formula, symmetry, method, orientation-averaged linear expansion coefficient α(300 K) [ppm/K]
PdPt4V5, "P4/mmm, no. 123", ML-DFT (r2SCAN), 9